formula; space group; case; method; remark; result
amorphous La68Hf32 oxide; -; -; ML-r2SCAN+rVV10; a learned potential made the glass; formation energy E_f -3.74 eV per atom
GdB6 contact to β-Ga2O3(-201); -; -; ML-r²SCAN; -; interface energy -2.53 J/m2
Zr(0001)/1L WS2 contact; -; -; ML-r2SCAN+rVV10 with HSE06 band edges; this method failed a lab check; Schottky barrier Φ_n 0.76 eV
a-Si–B–O–N (23.5 at.% Si, 13.2 at.% B, 56.3 at.% O and 7 at.% N); -; -; ML-r²SCAN; a learned potential made the glass; static relative permittivity ε_r 3.94
yttrium iridium palladium germanide YIrPdGe2; I-4m2; -; ML-r²SCAN; -; estimated band gap E_g 0.00 eV
bismuthyl fluoride; Ibam; at 300 K; ML-r2SCAN+U+rVV10; -; lattice thermal conductivity κ_l in the absence of isotopic disorder 2.37 W/(m K)
amorphous SiO2/HfO2 with an oxide layer of 75% P and 25% In; -; -; ML-r²SCAN; "a learned potential made the glass; this method failed a lab check; the HfO2 is largely crystalline"; ΔVt -0.386 V
LaB contact to AlN(0001); -; -; ML-r2SCAN with HSE06 band edges; this method failed a lab check; Schottky barrier Φ_n 2.37 eV
Ni(111)/1L BiOBr contact; -; -; ML-r2SCAN+rVV10 with HSE06 band edges; this method failed a lab check; Schottky barrier Φ_n -0.49 eV
In2Ir8Pd3Rh3 intermetallic; P-1; -; ML-r²SCAN; -; shear modulus 117 GPa
strontium hafnium nitride SrHfN2; P21/c; (100) surface plane, from the bulk band edges; ML-HSE; -; ionization potential (IP) 2.93 eV
Ga0.8Nb0.2O1.7 gate dielectric on 4H-SiC; -; -; ML-r2SCAN with hybrid band edges; "a learned potential made the glass; this method failed a lab check"; CBO (Ga0.8Nb0.2O1.7 relative to 4H-SiC) -0.25 eV
amorphous Ge38Te45Se17; -; -; ML-r2SCAN+D3; a learned potential made the glass; energy of formation 0.00 eV per atom
calcium nickel oxide CaNi4O5; P-1; (-111) surface plane; ML-r2SCAN+U; -; ionization potential (IP) 4.48 eV
Y5Al2 intermetallic; Ibam; vacancy-mediated yttrium self-diffusion, path: the easiest; ML-r2SCAN on a learned potential's paths; -; E_m 0.51 eV
Na(110) on Sn-ended SrSnO3(010) (orthorhombic perovskite structure); -; -; ML-r2SCAN+rVV10 with HSE06 band edges; -; Schottky barrier Φ_n -0.15 eV